README: all listed values are machine-learned estimates of what the stated method would give and should not be cited as calculations or measurements. Some random noise has been added.

The short answer is that the estimated HSE06 binding energy (positive if they attract) (between neutral defects) for interstitial H next to interstitial Na in beta-Si3N4 (P63/m) is 1.2 eV.
In the case of the Pb(001)/B-terminated NbB2(0001) boundary decorated with 1.1e15 H atoms per square centimetre (remark: this method has passed no lab check, and failed one on pairs that react), the film-substrate work of separation (including relaxation, with the impurity remaining on the surface where it is more stable) from estimated r2SCAN+rVV10 is 0.35 J/m2.
Within estimated HSE06, the E_b (isolated defects minus complex) for neutral defects for a pair made of a substitutional Na impurity and a substitutional Ga impurity in diamond cubic silicon comes to 0.84 eV.
[estimated HSE06] The attachment energy (one extra neutral interstitial joining a neutral cluster, positive if bound) for a dopant-vacancy complex of composition N3V in diamond-cubic Ge (Fd-3m) with an extra Co atom between lattice sites attached is 1.8 eV.
If estimated HSE06 is used for O on Si's site next to interstitial vanadium in zinc-blende SiGe (F-43m, an ordered alloy), the resulting pair binding energy for neutral defects (energy released on pairing) is 3.1 eV.
Turning to the C interstitial sitting between the Au (fcc) film and the Ge(111) surface (remark: an idealized interface), the estimated r2SCAN bulk-to-interface transfer energy (dopant energy at the best interface site minus that in the semiconductor) amounts to about -1.4 eV.
Result for the Mo (bcc)/Si(110) heterointerface hosting Zn on the Si sublattice (remark: an idealized interface), estimated r2SCAN level, interfacial segregation energy: -2.0 eV.
Checked the estimated HSE06 sequential binding energy (energy with which the preformed neutral cluster holds one further neutral interstitial) for the defect in diamond-cubic Ge (Fd-3m) made by adding an interstitial Pt atom to the dopant-decorated vacancy Si2V and got about 4.7 eV.
Estimated r2SCAN bulk-to-interface segregation energy for the Nb interstitial at the interface of Si(001) with an overlayer of Sc (hcp) (remark: an idealized interface): -1.7 eV.
The binding energy (> 0 is attractive) for neutral defects that estimated HSE06 assigns to a Mo interstitial defect next to a substitutional Hf dopant in α-Ge is 1.7 eV.
We report the estimated HSE06 total complex binding energy (summed formation energies of the neutral constituents minus that of the neutral cluster) for a dopant-vacancy complex of composition As2BeV in silicon-I as 5.2 eV.
For the interstitial trapping energy (energy before capture minus energy after, neutral charge states throughout) of the defect in diamond-cubic Ge made by adding the Mo interstitial to the vacancy-dopant cluster As2V, estimated HSE06 yields 3.2 eV.
Q: What is the estimated r2SCAN relaxed adhesion energy (work per area to split the interface, minimized over which surface keeps the impurity) for Pb(001) in contact with LiNbO3(11-20) across an interface containing C at 12.2 atoms per nm² (remark: not checked against measurements)? A: about 0.5 J/m2.
The entry for interstitial W next to interstitial W in 2H-WSe2 (P63/mmc) records the estimated HSE06 binding energy (energy released on pairing) for neutral pair from neutral constituents as 1.5 eV.
With the estimated r2SCAN+rVV10 functional, the work of separation (relaxed separated slabs minus the joined interface, per unit area, with the impurity on its preferred side) for Sn-terminated Zr2SnC(0001) coated with Fe(110), with O at a coverage of 0.50 ML at the boundary (remark: this method has passed no lab check, and failed one on pairs that react) works out to about 1.1 J/m2.
